Rough figures, taken from calculations and perturbed at random

## bixbyite In2O3, 1NN complex of C substituting for O with the C-on-O substitution
approximate HSE06 results
remark: a level of C_O–C_O may be missing
binding energy (positive if they attract) (C_O(+2) + C_O(+2) + 2 e⁻ → C_O–C_O(+2)): 4.91 eV